A fitted model's guesses (not calculations)

Q: What does ML-DFT (r2SCAN) give for K3CaMg2F9 (P-3m1, trigonal)?
A: The effective mass of electrons is 0.55 m_e.

Q: What does ML-DFT (r2SCAN) give for Fr4Ca3H10 (I4/mmm, tetragonal)?
A: The effective mass of electrons is 0.61 m_e.

Task: estimate the ML-r²SCAN+rVV10 result for FrPSiS5 (P-1, triclinic).
Answer: effective mass of electrons 1.68 m_e

Task: estimate the ML-DFT (r2SCAN) result for GaBO3 (Pnma, orthorhombic).
Answer: effective mass of electrons 0.48 m_e

Task: estimate the ML-r²SCAN+rVV10 result for Cs3MgBr5 (Pnma, orthorhombic).
Answer: effective mass of electrons 0.37 m_e

Q: What does ML-r²SCAN+rVV10 give for C15H12Br2O (Pm, monoclinic)?
A: The effective mass of electrons is 5.1 m_e.

Task: estimate the ML-r²SCAN, without spin-orbit coupling, over all directions result for Mg15Zn3As12SeS26 (Cmce, orthorhombic).
Answer: effective mass of electrons 0.53 m_e

Q: What does ML-r²SCAN+rVV10 give for K2Ti2S9 (R3)?
A: The effective mass of electrons is 3.6 m_e.

Q: What does ML-r²SCAN+rVV10 give for Ba3H5I (Cmcm, orthorhombic)?
A: The effective mass of electrons is 0.71 m_e.

Q: What does ML-r²SCAN+rVV10 give for C4H16B5LaO11 (P1, triclinic)?
A: The effective mass of electrons is 11.9 m_e.

Task: estimate the ML-r²SCAN+rVV10 result for C2H7BrN4O4Cr (P-1).
Answer: effective mass of electrons 17.9 m_e

Q: What does ML-r²SCAN+U give for BaCuF5 (Immm, orthorhombic)?
A: The effective mass of electrons is 3.6 m_e.

Task: estimate the ML-DFT (r2SCAN) result for Ba10SiGe3N12 (P-1).
Answer: effective mass of electrons 0.83 m_e

Q: What does ML-r²SCAN+U give for Li2CuYCl6 (P-1)?
A: The effective mass of electrons is 1.56 m_e.

Task: estimate the ML-DFT (r2SCAN) result for Rb2SnBiTe4S2 (Cc, monoclinic).
Answer: effective mass of electrons 0.72 m_e

Task: estimate the ML-DFT (r2SCAN) result for SrPdO(BaO4) (P-1).
Answer: effective mass of electrons 7.8 m_e